Compound  Space group  Functional  Result
Fe4 Ga2 O9  No. 165  ML-r²SCAN  energy of formation -1.79 eV/atom
amorphous Al42Mg41Ta17 oxide  -  an ML model of a learned potential  density 4.27 g/cm³